ML estimates for possibly hypothetical materials (not calculations).

Sr3GaN3(10-11) covered by As2Te3(001) was studied in ML-r2SCAN+rVV10 with HSE06 band edges, where its ΔEv (film relative to the substrate) equals 0.62 eV.